# Surrogate-model predictions for possibly hypothetical materials

At the ML-r2SCAN+U level, Cr2Ti3BP6O24 in #1 shows a modulus of rigidity of 51 GPa.

According to ML-r2SCAN+rVV10, Al2Ba3O6 in #167 has a bulk elastic modulus of 85 GPa.

According to ML-r2SCAN with HSE06 band edges, the Al_i defect in CdS in #216 (growth conditions most conducive to defect formation) (remark: further charges may be stable) has a formation energy (EF = Eg/2) of 0.74 eV.

According to ML-DFT-r2SCAN, Na3ScB2O6 in #2 (evaluated at temperature T = 300 K) has an isotope-pure lattice thermal conductivity (LTC) of 1.65 W m-1 K-1.

According to ML-r2SCAN+rVV10, BaLa3Se4 in Cmmm has a bulk elastic modulus of 66 GPa.

At the ML-DFT-r2SCAN level, the La3In/GaAs(001) interface shows an interface energy of -2.50 J/m^2.

At the ML-r2SCAN+rVV10 level, InBa11P9 in #115 shows a mh of 1.20 m_e.

At the ML-DFT-r2SCAN level, IrTlTaNaCs2F13 in #1 shows an ε(0) of 7.1.